Approximate values from a learned model for materials that may not exist (not simulated directly)

BiFrS2Te2Zn2 (C222_1), neutral point defect Va_Te, Te-rich regime
functional: ML-r2SCAN+rVV10
formation enthalpy: 2.08 eV

AlAsBe3Se3 (C2), (100) surface plane
functional: ML-r2SCAN+rVV10
ionisation energy: 5.90 eV